Surrogate-model predictions

Task: estimate the ML-estimated r2SCAN+rVV10 result for the AlB2-type YSi<sub>2</sub> (10-11)/monoclinic Al<sub>2</sub>O<sub>3</sub> (100) interface (remark: this method failed a lab check: work of separation).
Answer: work of separation 0.34 J/m2

Q: What does ML-estimated r2SCAN+rVV10 give for the Zr (10-11)/NbP (103) interface?
A: The work of separation is 3.96 J/m2.

Q: What does ML-estimated r2SCAN+rVV10 give for the YIr<sub>2</sub> (100)/YP (100) interface?
A: The work of separation is 2.22 J/m2.

Task: estimate the ML-estimated r2SCAN+rVV10 result for the Zr<sub>2</sub>InN (0001)/Ni (110) interface.
Answer: work of separation 4.78 J/m2

Q: What does ML-estimated r2SCAN+rVV10 give for Ba(110) on Ta-ended Ta2B(001) (CuAl2 structure) (remark: this method has passed no lab check, and failed one on pairs that react)?
A: The work of separation is 1.91 J/m2.

Task: estimate the ML-estimated r2SCAN+rVV10 result for Ce (001) on top of CaF<sub>2</sub> (111) (remark: this method failed a lab check: a work of adhesion's change between two substrates).
Answer: work of separation 0.69 J/m2

Q: What does ML-estimated r2SCAN+rVV10 give for the K (110)/Pt<sub>5</sub>Se<sub>4</sub> (001) interface?
A: The work of separation is 1.32 J/m2.

Task: estimate the ML-estimated r2SCAN+rVV10 result for the MgPd (110)/Ti<sub>3</sub>O (0001) interface.
Answer: work of separation 3.33 J/m2

Task: estimate the ML-estimated r2SCAN+rVV10 result for the Sc<sub>3</sub>InN (110)/ThTe (110) interface.
Answer: work of separation 1.4 J/m2

Task: estimate the ML-estimated r2SCAN+rVV10 result for Cr (110) on top of Li<sub>2</sub>CO<sub>3</sub> (001) (remark: this method failed a lab check: a work of adhesion's change between two substrates).
Answer: work of separation 0.44 J/m2

Task: estimate the ML-estimated r2SCAN+rVV10 result for I4/mcm Ta5Si3(110) on P41212 SiO2(100) (remark: this method failed a lab check: work of separation).
Answer: work of separation 2.74 J/m2

Q: What does ML-estimated r2SCAN+rVV10 give for I-42d MgSiAs2(001) on R-3m Cs2O(10-14)?
A: The work of separation is 1 J/m2.